Rough figures, taken from calculations and perturbed at random

approximate HSE06 run on zinc-blende ZnS (F-43m), Ag substituting for Zn next to interstitial H finished: +1/0 thermodynamic level (from VBM) = 0.26 eV
approximate HSE06 run on wurtzite GaN (P63mc), substitutional In on the Ga sublattice beside As substituting for N finished: transition level above valence band (+1/0) = -0.08 eV
approximate HSE06 run on monoclinic HfO2 (P21/c), Al_Hf-Ta_Hf complex finished: location of ε(+1/0) above the valence band edge = 0.54 eV
approximate HSE06 run on HfZrO4 (Pc), single Ta atom replacing Hf and Al at a site normally held by Zr on neighbouring sites, an ordered alloy (remark: the host may rearrange around Al_Zr–Ta_Hf(+2)) finished: location of ε(+2/+1) above the valence band edge = 0.63 eV
approximate HSE06 run on theta-Al2O3 (C2/m), Ga_Al-V_Al complex finished: location of ε(+1/0) above the valence band edge = 0.38 eV
approximate HSE06 run on monoclinic ZrO2, Sr at a Zr site beside N replacing an O atom finished: ε(-1/-3) referenced to the valence band edge = 2.65 eV
approximate HSE06 run on h-BN (P63/mmc), B substituting for N in the first coordination shell of the Be-on-B substitution (remark: B_N–Be_B(+1) may not be converged) finished: transition level above valence band (+1/0) = 1.72 eV
approximate HSE06 run on zircon, ZrSiO4, F replacing an O atom (remark: the host may rearrange around F_O(-1)) finished: ε(+1/-1) above the valence band maximum = 5.2 eV
approximate HSE06 run on bixbyite In2O3 (Ia-3), oxygen vacancy finished: ε(+2/+1) referenced to the valence band edge = 2.7 eV
approximate HSE06 run on β-Si3N4 (P63/m), B in place of one Si atom finished: 0/-1 ionization level above the VBM = 0.91 eV
approximate HSE06 run on α-quartz SiO2, H_i interstitial next to an O interstitial finished: ε(0/-1) referenced to the valence band edge = 2.84 eV
approximate HSE06 run on 4H-SiC, 1NN complex of an empty C lattice site with a vacant C site finished: thermodynamic charge transition level (0/-1) from the valence band = 2.73 eV
approximate HSE06 run on β-Ga2O3, Fe-on-Ga substitution paired with Al substituting for Ga at nearest-neighbour distance finished: (+1/0) level measured from the valence band maximum = 0.72 eV
approximate HSE06 run on wurtzite AlN, vacant Al site beside Hf in place of one Al atom finished: E(+2/+1) − E_VBM = 0.27 eV
approximate HSE06 run on cubic Y2O3 (Ia-3), missing oxygen atom (remark: at or just beyond a band edge in HSE06) finished: -1/-2 level, VBM-referenced = 5.71 eV
approximate HSE06 run on hexagonal La2O3, single Hf atom replacing La directly beside the Y-on-La substitution finished: 0/-1 level relative to the VBM = 4.62 eV